README: all listed values are machine-learned estimates of what the stated method would give and should not be cited as calculations or measurements. Some random noise has been added.

For the segregation energy per dopant atom of one Mo atom in an interstitial position at the interface between Gd3Si5 and Si (110) (remark: an idealized interface), surrogate r²SCAN yields -2.81 eV.
For Be occupying one Si site at the interface between Er (hcp) and Si (001) (remark: an idealized interface), we find the surrogate r²SCAN segregation energy per atom (most stable interface position minus a position inside the semiconductor) to be about -1.7 eV.
System: an interface holding H at a coverage of 0.17 ML between Fe (110) and O-terminated PdCoO2 (0001) (remark: not checked against measurements); functional: surrogate r²SCAN; relaxed separation work: 2.7 J/m2.
When a film of Al3Sc (111) on Ta2C (01-11) with an amount of Cl equivalent to 1/3 ML at the interface (remark: this method has passed no lab check, and failed one on pairs that react) is treated with surrogate r2SCAN+rVV10, the relaxed work of separation (impurity left on the energetically preferred surface) is 0.62 J/m2.
For the binding energy for neutral pair from neutral constituents (positive if bound) of S on O's site next to Ta on Be's site in wurtzite BeO (P63mc), surrogate HSE yields 0.1 eV.
The surrogate r²SCAN data give the work of separation for the NiAl (110)/NiSi (111) interface with 3.5 B atoms per square nanometre (remark: not checked against measurements) as 2.5 J/m2.
Surrogate r²SCAN puts the work of separation after relaxation for Mg (0001) in contact with LiF (110) across an interface containing 0.56 ML of F (remark: not checked against measurements) at about 0.7 J/m2.
With exchange and correlation described by surrogate r²SCAN, the interface segregation energy for the Nb interstitial at the Si (111) face beneath a layer of VIr3 (remark: an idealized interface) is -2.6 eV.
Question: For Ca on Ti's site next to In on Ti's site in tetragonal SrTiO3 (I4/mcm), what is the E_bind for neutral defects (positive = bound) in surrogate HSE? Answer: about -0.5 eV.
